compound & space group & theory & real part of the refractive index for E ∥ c at 589 nm \\
\hline
Ca2BeH2F4 & P1 & ML-r²SCAN shifted to the HSE06 gap & 1.57 \\
BaSn2P8S9 & Amm2 & ML-r²SCAN+rVV10 shifted to the HSE06 gap & 2.87 \\
K3ZrF7 & Cm & ML-r²SCAN shifted to the HSE06 gap & 1.42 \\
PbNiF6 & R-3 & ML-r²SCAN+U shifted to the HSE06 gap & 1.70 \\
Sr2LiCsBr6 & P321 & ML-r²SCAN+rVV10 shifted to the HSE06 gap & 1.72 \\
CsNaYBiO5 & P1 & ML-r²SCAN shifted to the HSE06 gap & 1.97 \\
CeAlSeICl7 & Pnc2 & ML-r²SCAN+rVV10 shifted to the HSE06 gap & 1.96 \\
GeCO3 & Pnma & ML-r²SCAN shifted to the HSE06 gap & 1.88 \\
Sr3GaN3 & Pnma & ML-r²SCAN shifted to the HSE06 gap & 2.59 \\
Sc4Ti2GeWO15 & I-4 & ML-r²SCAN shifted to the HSE06 gap & 2.20 \\
Rb3K3PbI8 & P6_3/mmc & ML-r²SCAN+rVV10 shifted to the HSE06 gap & 1.90 \\
Na2UBr6 & P-31c & ML-r²SCAN+rVV10 shifted to the HSE06 gap & 1.79 \\